copper containing dissolved beryllium at 800 kelvin by ML-r2SCAN meta-GGA → ΔG_seg at grain boundaries -0.4 eV